Calculated results with some random noise added

monoclinic HfO2 (space group P21/c), Zr on the Hf sublattice immediately neighbouring substitutional Ti on the Hf site by approximate HSE06 -> location of ε(-1/-2) above the valence band edge 5.06 eV